These notes report only estimates from a machine-learned model of what the named methods would give, not calculations or measurements. Some random noise has been added.

The table lists the estimated HSE06 association energy (energy cost of separating the pair) for neutral pair from neutral constituents for a Se–W defect pair (SeO–WSn) in cassiterite (stannic oxide) as 0.6 eV.
For Pd in an interstitial position paired with H on the O site in beta-gallium(III) oxide, the binding energy (positive if they attract) (between neutral defects) at the estimated HSE06 level of theory is 3.48 eV.
Within the estimated HSE06 approximation, the binding energy (positive if they attract) (between neutral defects) for Al$_{i}$-Ba$_{Ge}$ in α-Ge takes the value about 2.6 eV.
Estimated r2SCAN | a single Se atom replacing Si at the plane of contact between Au2Ga (relaxed from COD 1510410) and Si(100) (remark: an idealized interface) | minimum segregation energy (interface minus semiconductor interior, at the most favourable site) | -2.2 eV
Checked the estimated HSE06 binding energy (positive if they attract) (between neutral defects) for the N interstitial complexed with Bi at the Sn position in rutile SnO<sub>2</sub> and got 1.5 eV.
Estimated HSE06 predicts the binding energy (positive if they attract) (between neutral defects) for O_Te–Ti_Cd in zinc-blende cadmium telluride (F-43m) to be 1.8 eV.
At the estimated r2SCAN level, the segregation energy (energy change on moving the dopant from inside the semiconductor to its most stable interface site) for the Cr_i defect at the interface of Si(100) with an overlayer of amorphous Y2O3 (remark: an idealized interface; a learned potential made the glass) is -0.2 eV.
What does estimated HSE06 give for the E_b for neutral pair from neutral constituents (> 0 is attractive) of the Zn–Ta complex (Zn_i–Ta_Ce) in fluorite CeO2? 1.38 eV.
Result for a fluorine-on-oxygen substitution complexed with an antimony-on-oxygen substitution in cubic In$_{2}$O$_{3}$, estimated HSE06 level, pairing energy for neutral pair from neutral constituents (isolated defects minus complex): about 0.7 eV.
